Estimated by a model fitted to DFT

Q: What does ML-HSE06 give for a Ta dopant on a Hf site adjacent to a P dopant on a Hf site (Ta_Hf–P_Hf) in ferroelectric orthorhombic HfO₂ (remark: shallow levels aren't counted)?
A: The (−4/−6) CTL above the VBM is 5.64 eV.

Task: estimate the estimated HSE06 result for the O self-interstitial adjacent to a Ca dopant on an Al site (Oᵢ–Ca_Al) in corundum (Al₂O₃).
Answer: E_b (energy released on pairing) for Ca_Al[−1] + Oᵢ[−2] -> (Ca_Al-Oᵢ)[−3] -0.12 eV

Q: What does ML-HSE06 give for a Ga dopant on a N site adjacent to an As dopant on a N site (Ga_N–As_N) in aluminum nitride (AlN)?
A: The E_b (energy released on pairing) for As_N[0] + Ga_N[−2] -> (As_N-Ga_N)[−2] is 0.35 eV.

Q: What does surrogate HSE06 give for a P dopant on a B site adjacent to a Fe dopant on a B site (P_B–Fe_B) in c-BN?
A: The E_b (energy released on pairing) for Fe_B[−1] + P_B[+2] -> (Fe_B-P_B)[+1] is 1.96 eV.

Q: What does estimated HSE06 give for an interstitial Mn atom adjacent to a N dopant on an O site (Mnᵢ–N_O) in bixbyite Y₂O₃ (remark: shallow levels aren't counted)?
A: The (+2/+1) CTL above the VBM is 2.25 eV.

Q: What does ML-estimated HSE06 give for a Si dopant on a Ga site adjacent to a Mo dopant on a Ga site (Si_Ga–Mo_Ga) in beta-Ga₂O₃ (remark: shallow levels aren't counted)?
A: The (+3/+2) CTL below the CBM is 2.4 eV.

Task: estimate the ML-HSE06 result for As on Mg's site next to F on O's site in MgO (space group Fm-3m).
Answer: E_b (energy released on pairing) for As_Mg[+3] + F_O[+1] -> (As_Mg-F_O)[+4] -1.24 eV

Task: estimate the ML-HSE06 result for a Mo dopant on a Cd site adjacent to a Hf dopant on a Cd site (Mo_Cd–Hf_Cd) in cadmium telluride (CdTe).
Answer: E_b (energy released on pairing) for E_F at midgap 0.15 eV

Task: estimate the ML-HSE06 result for an interstitial Co atom adjacent to a Na dopant on a Sr site (Coᵢ–Na_Sr) in tetragonal SrTiO₃.
Answer: E_b (energy released on pairing) for E_F at the CBM 0.18 eV

Task: estimate the surrogate HSE06 result for the Si self-interstitial adjacent to a substitutional Pt atom (Siᵢ–Pt_Si) in Si.
Answer: E_b (energy released on pairing) for Pt_Si[0] + Siᵢ[0] -> (Pt_Si-Siᵢ)[0] 2.51 eV

Q: What does surrogate HSE06 give for Ga on Mo's site next to Nb on Mo's site in 2H-MoS2 (space group P63/mmc) (remark: shallow levels aren't counted)?
A: The (0/−1) CTL above the VBM is 0.11 eV.

Q: What does estimated HSE06 give for a Sc dopant on a Si site adjacent to a Be dopant on a C site (Sc_Si–Be_C) in 4H-SiC?
A: The E_b (energy released on pairing) for Be_C[−1] + Sc_Si[−1] -> (Be_C-Sc_Si)[−2] is -0.08 eV.

Task: estimate the ML-estimated HSE06 result for an interstitial Co atom adjacent to a Sr dopant on a Ga site (Coᵢ–Sr_Ga) in gallium nitride (GaN).
Answer: E_b (energy released on pairing) for Sr_Ga[−1] + Coᵢ[+1] -> (Sr_Ga-Coᵢ)[0] 0.76 eV

Task: estimate the ML-estimated HSE06 result for an interstitial Ni atom adjacent to an interstitial Cl atom (Niᵢ–Clᵢ) in gallium arsenide (GaAs).
Answer: E_b (energy released on pairing) for E_F at the CBM 0.39 eV

Task: estimate the ML-estimated HSE06 result for an interstitial C atom adjacent to a P dopant on a Te site (Cᵢ–P_Te) in zinc telluride (ZnTe) (remark: shallow levels aren't counted).
Answer: (+1/−1) CTL above the VBM 0.85 eV

Q: What does ML-HSE06 give for an interstitial N atom adjacent to a Be dopant on a Sn site (Nᵢ–Be_Sn) in tetragonal rutile SnO₂ (remark: shallow levels aren't counted)?
A: The (0/−1) CTL above the VBM is 2.3 eV.

Q: What does ML-estimated HSE06 give for an interstitial Li atom adjacent to a Sr dopant on a Zn site (Liᵢ–Sr_Zn) in zinc-blende ZnS (remark: shallow levels aren't counted)?
A: The (+1/0) CTL above the VBM is 3.34 eV.

Task: estimate the surrogate HSE06 result for an interstitial H atom adjacent to a Sb dopant on a Si site (Hᵢ–Sb_Si) in α-quartz SiO₂.
Answer: E_b (energy released on pairing) for neutral defects 3.9 eV

Task: estimate the ML-predicted HSE06 result for interstitial Mo diffusion in zircon-type HfSiO₄ (charge state +4).
Answer: migration barrier 1.16 eV

Task: estimate the surrogate HSE06 result for an Y dopant on a Hf site adjacent to a Ba dopant on a Hf site (Y_Hf–Ba_Hf) in monoclinic ordered Hf₀.₅Zr₀.₅O₂ (space group #7) (atomically ordered alloy).
Answer: E_b (energy released on pairing) for Ba_Hf[+1] + Y_Hf[−1] -> (Ba_Hf-Y_Hf)[0] 0.24 eV

Q: What does ML-estimated HSE06 give for Na on Zr's site next to interstitial O in monoclinic ZrO2 (space group P21/c) (remark: shallow levels aren't counted)?
A: The (0/−1) CTL above the VBM is 1.21 eV.

Task: estimate the ML-r2SCAN result for interstitial C diffusion in bixbyite In₂O₃ (charge state +4).
Answer: migration barrier 1.74 eV

Task: estimate the ML-HSE06 result for Si on Ti's site next to interstitial Be in rutile TiO2 (space group P42/mnm) (remark: shallow levels aren't counted).
Answer: (+2/+1) CTL above the VBM 3.1 eV

Task: estimate the estimated HSE06 result for S on C's site next to Sb on C's site in C (space group Fd-3m) (remark: shallow levels aren't counted).
Answer: (+2/+1) CTL below the CBM 3.67 eV

Task: estimate the ML-HSE06 result for Cu on Ca's site next to Te on F's site in CaF2 (space group Fm-3m).
Answer: E_b (energy released on pairing) for Cu_Ca[0] + Te_F[+3] -> (Cu_Ca-Te_F)[+3] 2.39 eV

Q: What does ML-predicted r2SCAN give for La-vacancy-assisted migration of La-site Re in hexagonal La₂O₃ (charge state -3)?
A: The migration barrier is 2.05 eV.

Task: estimate the surrogate HSE06 result for a Si dopant on a Ge site adjacent to a Cu dopant on a Ge site (Si_Ge–Cu_Ge) in α-quartz GeO₂.
Answer: E_b (energy released on pairing) for E_F at midgap 0.34 eV

Task: estimate the ML-estimated HSE06 result for a N dopant on an As site adjacent to a C dopant on an Al site (N_As–C_Al) in aluminum arsenide (AlAs).
Answer: E_b (energy released on pairing) for neutral defects 0.42 eV

Task: estimate the ML-predicted HSE06 result for C on Ge's site next to interstitial Fe in diamond-cubic Ge (space group Fd-3m) (remark: shallow levels aren't counted).
Answer: (+1/0) CTL above the VBM 0.47 eV

Q: What does surrogate HSE06 give for Ag on Zn's site next to Al on Ga's site in InGaZnO4 (space group P2/m) (an ordered alloy) (remark: shallow levels aren't counted)?
A: The (+1/0) CTL below the CBM is 2.7 eV.

Task: estimate the surrogate HSE06 result for a La dopant on a B site adjacent to a Ca dopant on a B site (La_B–Ca_B) in cubic BAs (remark: shallow levels aren't counted).
Answer: (0/−1) CTL above the VBM 0.68 eV

Q: What does estimated r2SCAN give for Cd migration by the interstitial mechanism in SiGe (space group F-43m) (ordered zinc-blende, charge 0)?
A: The migration barrier is 1.07 eV.